Surrogate-model predictions for known or invented materials.

ML-r2SCAN gives MgTl2Au2 (C2/m, No. 12) an estimated band gap of 0.00 eV.
ML-r2SCAN gives MgRh deposited on Ga2AsSb(001) an interface energy of 0.01 J/m².
ML-r2SCAN with HSE06 band edges predicts that Ta3Sn deposited on c-BN(001) (remark: this method failed a lab check) has an electron barrier of 3.33 eV.
ML-r2SCAN+rVV10 with HSE06 band edges gives IrO2(100) deposited on SnO(001) (remark: this method failed a lab check) an electron barrier of -0.04 eV.